Machine-learning estimates, not calculations

* cubic In2O3, extra O atom between lattice sites adjacent to a vacant In site: estimated HSE06 (remark: shallow levels aren't counted) energy of the -1/-3 transition above the valence band top 2.53 eV
* α-Al2O3, La occupying one Al site next to Cu at an interstitial site: surrogate HSE06 (remark: shallow levels aren't counted) thermodynamic +1/-1 level above the valence band 7.01 eV
* alpha-GaN, one Nb atom in place of a host Ga atom and an empty N lattice site side by side: ML-HSE06 (remark: shallow levels aren't counted) energy of the 0/-1 transition above the valence band top 3.06 eV
* zinc-blende ZnS (F-43m), substitutional Sn on the Zn sublattice paired with Zn replacing a S atom: ML-predicted HSE06 (remark: shallow levels aren't counted) transition level above valence band (+4/+2) 0.75 eV
* 4H-SiC (P63mc), substitutional boron on the carbon sublattice next to substitutional tellurium on the carbon sublattice: estimated HSE06 (remark: shallow levels aren't counted) transition level above valence band (+1/-1) 2.74 eV
* InGaZnO4 (P2/m), La atom occupying an In site paired with Sc substituting for Ga, an ordered alloy: estimated HSE06 (remark: shallow levels aren't counted) thermodynamic +1/0 level above the valence band 0.17 eV
* HfZrO4 (Pc), Sc on Hf's site next to Ta on Zr's site, an ordered alloy: ML-predicted HSE06 (remark: shallow levels aren't counted) transition level above valence band (+1/0) 0.55 eV
* monoclinic ZrO2, N on the O site beside a Be atom occupying a Zr site: estimated HSE06 (remark: shallow levels aren't counted) (+5/+3) level measured from the valence band maximum 0.99 eV